Values estimated by a neural network for possibly hypothetical materials (not simulated directly).

[ML-r2SCAN] TaAl3/BeTe(001): interface energy = 1.3 J/m²
[ML-r²SCAN+rVV10] Al2InNa6Se12Y3 (Pmm2), at 300 K: isotopically pure lattice thermal conductivity = 1.3 W/(m K)
[ML-r2SCAN] La3Pt8Sn (R3m): estimated band gap = 0.0 eV
[ML-HSE06 + spin-orbit coupling] GeP2Se4 (R3m): hole mass = 0.4 m_e
[ML-DD-RSH-CAM] Fr2LiS4V (Ama2), Va_S center (remark: further charges may be stable): transition level above valence band (+1/0) = 2.8 eV
[ML-r²SCAN+rVV10] amorphous TiO2–Al2O3–BaO (59.1 mol% TiO2, 25.8 mol% Al2O3, 15.1 mol% BaO) (remark: a learned potential made the glass): density = 3.8 g/cm³
[ML-r²SCAN+rVV10 with HSE06 band edges] Na(110)/BaSO4(001) (baryte type) interface: electron barrier = 2.1 eV
[ML-r2SCAN] Ta5W2Mo2Co2 (Cmmm), (010) surface: work function = 4.7 eV
[ML-r2SCAN] BH3N3Sc (P6_3/m): shear modulus = 29 GPa
[ML-r2SCAN] As3Ca3Cd2P7Sn2 (C2): electronic permittivity by r2SCAN = 11
[ML-r2SCAN] AlH4Rb (Pnma), (110) facet: ionization energy = 6.5 eV
[ML-HSE06 + spin-orbit coupling] In0.625Al0.1875Ga0.1875Sb/In0.6875Al0.3125As0.125P0.875 on InP0.125Sb0.875(001) (remark: this method failed a lab check): hole barrier from the first layer into the second = 0.4 eV
[ML-r²SCAN+rVV10 with HSE06 band edges] R3m Ga3PO7(11-20) on R3m KBrO3(11-20): valence offset (film less substrate) = -0.4 eV
[ML-r²SCAN+rVV10 with HSE06 band edges] Os(0001)/LaOBr(001) (matlockite type) interface: electron barrier = 1.7 eV
[ML-RPBE] Ga3ScZn9 (C2/m), (001) facet: adsorption energy of OH by RPBE = -0.1 eV
[ML-r²SCAN+rVV10] Br16F32K16OsRu7 (Cm): hole mass = 18 m_e
[ML-DD-RSH-CAM] DyBi2O4I (P4/mmm), Ca on Bi's site (remark: further charges may be stable; 4f levels left out): transition level above valence band (0/-1) = 0.2 eV
[ML-r²SCAN, quasi-harmonic to first order] Co3HfN4 (P-3m1): mean linear thermal expansion at 300 K by r2SCAN = 6 10⁻⁶/K
[ML-r2SCAN] MoTi on amorphous ZrO2 with 7 O/nm² between them (remark: a learned potential made the glass): unrelaxed work of separation = 3.6 J/m²
[ML-r2SCAN] Ba3SrNb2O9 (P-1), at 300 K: isotopically pure lattice thermal conductivity = 0.9 W/(m K)
[ML-r2SCAN] Bi4Ge3O12 (I-43d): mean linear thermal expansion at 300 K = 7 ppm/K
[an ML model of the study of adsorption in HSE06 (starting from r²SCAN's structures)] Mg2Ge (magnesium germanide) (Fm-3m), (111) facet: adsorption energy of H by HSE06 = 1.0 eV
[ML-HSE06] Al2Ca3N4 (P2_1/c): estimated band gap = 3.6 eV
[ML-r2SCAN] Co5MnTi4 (P4/mmm): shear modulus = 97 GPa